formula	space group	system	functional	remark	result
GeZr2N2	No. 129	-	ML-r²SCAN	-	shear modulus 78 GPa
Tl on Ga2AsSb(001)	-	-	ML-r²SCAN	-	interface energy 0.54 J/m²
Ba3SrSc10S3O	No. 6	-	ML-r²SCAN	without LO-TO splitting	highest zone-center phonon frequency 405 cm⁻¹
GaZr3	No. 194	-	ML-r²SCAN	-	shear modulus 50 GPa
GaP/In0.3125Al0.6875P on GaAs(001)	-	-	ML-HSE06 + SOC	this method failed a lab check	hole barrier from the first layer into the second 0.51 eV
Na2In5Ag3O10	No. 123	-	ML-r²SCAN	-	bulk modulus 119 GPa
4H-SiC covered by a-Al0.9In0.1O1.5	-	-	ML-r²SCAN with hybrid band edges	a learned potential made the glass; this method failed a lab check	electron barrier 0.00 eV
La14InCu21PPd19	No. 12	-	ML-r²SCAN	-	plasma frequency 2.56 eV
Ag5SbS4(010) (Cmc2_1) with a scandium monosilicide (111) (Cmcm) overlayer	-	-	ML-r²SCAN+rVV10	this method failed a lab check	work of separation 1.50 J/m²
TiV5MoC5	Cmcm	-	ML-r²SCAN	-	plasma energy in r2SCAN 3.40 eV
junction between β-Al1.5In0.25Ga0.25O3 and β-AlGaO3, (−201) orientation, at the in-plane lattice constant of β-Al1.25In0.25Ga0.5O3	-	-	an ML model of a dielectric-dependent hybrid + SOC	this method failed a lab check	electron barrier from the first layer into the second -0.16 eV
ordered Ba0.5Sr0.5Te	No. 166	temperature: 300	ML-r²SCAN	-	mean lattice thermal conductivity with one isotope of each element at 300 K by the Boltzmann equation in r2SCAN 6.0 W/(m K)